All values below are estimates from a machine-learned model of what the named method would give, not calculations or measurements. Some random noise has been added.

Evaluating the work of separation (relaxed, with the impurity staying on whichever surface gives the lower energy) for an interface holding 1.3e15 nitrogen atoms per square centimetre between Au(001) and TiSi(110) (remark: this method has passed no lab check, and failed one on pairs that react) with surrogate r2SCAN+rVV10 gives about 1.7 J/m2.
Entry for the Re–Pd complex (Re_Al–Pd_i) in zinc blende AlAs (F-43m, no. 216): surrogate hybrid DFT (HSE06) binding energy (positive if they attract) (between neutral defects) = 0.76 eV.
Method: surrogate hybrid DFT (HSE06); property: pairing energy (energy cost of separating the pair) for neutral defects; structure: a La_Si-S_Si pair in Si; value: 3.00 eV.
Checked the surrogate r2SCAN+rVV10 separation energy per unit area (after relaxation, impurity kept on the side that minimizes the energy) for a film of Au(111) on HfN(110) with titanium at a coverage of 2/3 ML at the interface (remark: this method has passed no lab check, and failed one on pairs that react) and got about 4.2 J/m2.
Applied to the sulfur-on-Ge substitution sitting between the LaS (relaxed from COD 1539531) film and the Ge(100) surface (remark: an idealized interface), surrogate DFT (r2SCAN) gives the solute segregation energy (energy with the dopant at its preferred interface site less that with it in the semiconductor) as -2.4 eV.
Using surrogate DFT (r2SCAN), we find that the relaxed work of separation (cost per unit area of detaching the film, with the impurity on the more favourable face) for the interface between Ag(001) and PtCoO2(01-12) containing 10.4 atoms/nm² of aluminum (remark: not checked against measurements) is about 2.0 J/m2.
Entry for the Ag_Si–Al_Si center in diamond cubic silicon: surrogate hybrid DFT (HSE06) complex binding energy (positive = bound) for neutral defects = 0.52 eV.
